These calculated values have been blurred a little, so none is exact

formula & space group & system & functional & remark & result \\
\hline
HfO2 & Pca21 & Ta on Hf's site next to interstitial H & approximate hybrid DFT (HSE06) & - & E_bind (> 0 is attractive) for Ta_Hf (q = 0) + H_i (q = -1) -> (Ta_Hf–H_i) (q = -1) 0.57 eV \\
4H-SiC & P63mc & Cl on C's site next to interstitial F & approximate hybrid DFT (HSE06) & - & E_bind (> 0 is attractive) for Cl_C (q = +3) + F_i (q = -1) -> (Cl_C–F_i) (q = +2) 2.36 eV \\
ordered Hf0.5Zr0.5O2 & Pc, no. 7 & La_Hf, ordered alloy structure & approximate hybrid DFT (HSE06) & the host may rearrange around La_Hf(+1) & donor level (+/0) above Ev 0.46 eV \\
anatase (titania) & - & Y_Ti-Y_Ti complex & approximate hybrid DFT (HSE06) & the host may rearrange around Y_Ti–Y_Ti(+2); the host may rearrange around Y_Ti–Y_Ti(+1) & double donor level (2+/+) above Ev 0.85 eV \\
hexagonal La2O3 & P-3m1 & Y on La's site next to a vacancy of La & approximate hybrid DFT (HSE06) & the host may rearrange around Y_La–v_La(-1) & transition level (-/3-) below Ec 3.53 eV \\
boron nitride & F-43m, no. 216 & C_N-Mg_B complex & approximate hybrid DFT (HSE06) & - & E_bind (> 0 is attractive) for C_N (q = 0) + Mg_B (q = 0) -> (C_N–Mg_B) (q = 0) 1.9 eV \\
zinc-blende ZnSe & F-43m & Cl on Se's site next to interstitial H & approximate hybrid DFT (HSE06) & - & E_bind (> 0 is attractive) for EF = Ev + Eg/2 0.18 eV \\
TiN & Fm-3m & F migration by the interstitial mechanism, rock-salt & approximate DFT (r2SCAN) & - & Em (3D) 1.1 eV \\
cassiterite (stannic oxide) & - & F_O-H_i complex & approximate hybrid DFT (HSE06) & - & E_bind (> 0 is attractive) for F_O (q = +1) + H_i (q = +1) -> (F_O–H_i) (q = +2) -0.47 eV \\
alpha-aluminium oxide & R-3c, no. 167 & Ge_Al-V_Al complex & approximate hybrid DFT (HSE06) & Ge_Al–v_Al can rearrange into a lower defect; v_Al can rearrange into a lower defect & E_bind (> 0 is attractive) for Ge_Al (q = +1) + V_Al (q = -2) -> (Ge_Al–V_Al) (q = -1) 1.16 eV \\
zinc-blende indium(III) phosphide & - & Mg_In-Sn_In complex & approximate hybrid DFT (HSE06) & - & E_bind (> 0 is attractive) for EF = Ev + Eg/2 0.24 eV \\
zinc-blende GaSb & F-43m & Si on Sb's site next to a vacancy of Sb & approximate hybrid DFT (HSE06) & Si_Sb–v_Sb can rearrange into a lower defect; v_Sb can rearrange into a lower defect & E_bind (> 0 is attractive) for Si_Sb (q = -1) + V_Sb (q = +1) + 2 h⁺ -> (Si_Sb–V_Sb) (q = +2) 0.78 eV \\
zinc-blende AlAs & F-43m & C on As's site next to interstitial H & approximate hybrid DFT (HSE06) & - & transition level (0/2-) above Ev 1.79 eV \\
hafnium orthosilicate & I4_1/amd, no. 141 & Si_Hf-Si_Hf complex & approximate hybrid DFT (HSE06) & Si_Hf–Si_Hf(+4) may not be converged & transition level (4+/3+) above Ev 0.1 eV \\
α-quartz silicon dioxide & - & S_O & approximate hybrid DFT (HSE06) & - & donor level (+/0) above Ev 1.46 eV \\
quartz-type germanium oxide & - & V_O-V_O complex & approximate hybrid DFT (HSE06) & - & E_bind (> 0 is attractive) for V_O (q = 0) + V_O (q = 0) + e⁻ -> (V_O–V_O) (q = -1) 0.64 eV \\